a-B₀.₄₅Si₀.₃₇Al₀.₁₈Ox; ML-r²SCAN (remark: a learned potential made the glass); static dielectric constant: 4.02